Learned estimates of DFT results for materials that may not exist (not calculations):

With ML-r²SCAN, we obtain for glassy Ta51Al31B18 (remark: a learned potential made the glass) a formation energy per atom of -0.16 eV per atom.
With ML-r2SCAN+rVV10, we obtain for amorphous P66La27Zr7 oxide (remark: a learned potential made the glass) a formation energy per atom of -2.92 eV per atom.
Calculations on amorphous Ga80In10Zn10 oxide with ML-r2SCAN+rVV10 (remark: a learned potential made the glass) yield a formation energy per atom of -1.95 eV per atom.
Calculations on Hf0.73Sr0.17B0.1O1.29N0.32 glass with ML-r2SCAN+rVV10 (remark: a learned potential made the glass) yield a formation energy per atom of -3.15 eV per atom.
With ML-r2SCAN+rVV10, we obtain for GeO2-K2O glass (molar ratio 90.1:9.9) (remark: a learned potential made the glass) a formation energy per atom of -1.78 eV per atom.
With ML-r2SCAN+rVV10, we obtain for Si0.66Al0.16Ga0.12Y0.06O0.79N0.7 glass (remark: a learned potential made the glass) a formation energy per atom of -2.02 eV per atom.
With ML-r2SCAN+rVV10, we obtain for SiO2-MgO-CaO glass (molar ratio 71:23:6) (remark: a learned potential made the glass) a formation energy per atom of -3.00 eV per atom.
With ML-r2SCAN+rVV10, we obtain for Si0.94Mg0.06O1.58N0.24 glass (remark: a learned potential made the glass) a formation energy per atom of -2.66 eV per atom.
Calculations on Se52Te37As11 glass with ML-r2SCAN+rVV10 (remark: a learned potential made the glass) yield a formation energy per atom of 0.08 eV per atom.
With ML-r2SCAN+rVV10, we obtain for S64Ge25Ag11 glass (remark: a learned potential made the glass) a formation energy per atom of -0.18 eV per atom.
Calculations on Y2O3-La2O3 glass (molar ratio 63:37) with ML-r2SCAN+rVV10 (remark: a learned potential made the glass) yield a formation energy per atom of -3.74 eV per atom.
With ML-r2SCAN+rVV10, we obtain for amorphous Si84Y16 oxynitride with 49% N (remark: a learned potential made the glass) a formation energy per atom of -2.11 eV per atom.
Calculations on B0.51N0.23H0.26 glass (mass density 2.319 g cm⁻³) with ML-r2SCAN+rVV10 (remark: a learned potential made the glass) yield a formation energy per atom of -0.35 eV per atom.
Calculations on amorphous In66Ge13Mg12Zn9 oxide with ML-r2SCAN+rVV10 (remark: a learned potential made the glass) yield a formation energy per atom of -1.87 eV per atom.
With ML-r2SCAN+rVV10, we obtain for Y2O3-SiO2-P2O5 glass (molar ratio 36.5:54:9.5) (remark: a learned potential made the glass) a formation energy per atom of -3.38 eV per atom.
Calculations on amorphous W68Na15Zr13Ba4 oxide with ML-r2SCAN+rVV10 (remark: a learned potential made the glass) yield a formation energy per atom of -2.47 eV per atom.
Calculations on Se53Ge17Sb16Sn14 glass with ML-r2SCAN+rVV10 (remark: a learned potential made the glass) yield a formation energy per atom of -0.20 eV per atom.
Calculations on amorphous Cu73Nb19Sr8 oxide with ML-r2SCAN+rVV10 (remark: a learned potential made the glass) yield a formation energy per atom of -1.80 eV per atom.
Calculations on glassy Fe67B27Nb6 with ML-r²SCAN (remark: a learned potential made the glass) yield a formation energy per atom of -0.01 eV per atom.
With ML-r2SCAN+rVV10, we obtain for amorphous Sb28As30S31Se11 (remark: a learned potential made the glass) a formation energy per atom of -0.06 eV per atom.
Calculations on Sn84N16 glass (mass density 2.326 g cm⁻³) with ML-r2SCAN+rVV10 (remark: a learned potential made the glass) yield a formation energy per atom of 0.19 eV per atom.
Calculations on amorphous Si75Sr25 oxide with ML-r2SCAN+rVV10 (remark: a learned potential made the glass) yield a formation energy per atom of -3.09 eV per atom.
Calculations on amorphous Ti53Pb25Nb22 oxide with ML-r2SCAN+rVV10 (remark: a learned potential made the glass) yield a formation energy per atom of -2.86 eV per atom.
With ML-r2SCAN+rVV10, we obtain for In2O3-ZnO-SiO2 glass (molar ratio 37:34.2:28.8) (remark: a learned potential made the glass) a formation energy per atom of -2.03 eV per atom.